Zn3Tc2O7 (I4/mmm)
functional: ML-r2SCAN
conduction-band effective mass: 1.4 m₀

HfB2W3C5 (#166)
functional: ML-r2SCAN
bulk modulus: 338 GPa